compound  symmetry  method  remark  result
orthorhombic Be2GeON2  Pmc2_1  ML-r2SCAN meta-GGA  -  formation energy per atom -1.45 eV atom⁻¹
Sr5Ca12Y5  I-43m  ML-r2SCAN meta-GGA  -  bulk modulus 18.5 GPa
BaxPb1−xHfO3 (x = 0.5)/SrHfxTi1−xO3 (x = 0.25) interface on Ca0.5Pb0.5HfO3(001)  -  an ML model of a dielectric-dependent hybrid with spin–orbit coupling  this method failed a lab check  VBO (first layer relative to the second layer) 0.37 eV
tetragonal V2Ge3Mo  P4/nmm  ML-r2SCAN meta-GGA  -  shear elastic modulus 120 GPa
maricite-type FeNaPO4  -  ML-HSE06 hybrid DFT  -  high-frequency dielectric constant ε_∞ 2.81
Mo(Ni) alloy at 700 K  -  ML-r2SCAN meta-GGA  -  ΔG_seg at grain boundaries -1.21 eV
amorphous 67.5SnO2-21.2Al2O3-11.3In2O3 (mol%)  -  ML-r2SCAN+rVV10  a learned potential made the glass  density 5.81 g/cm^3
PbHfO3/AgNbO3 interface on SrTiO3(001)  -  an ML model of a dielectric-dependent hybrid with spin–orbit coupling  this method failed a lab check  VBO (first layer relative to the second layer) 0.06 eV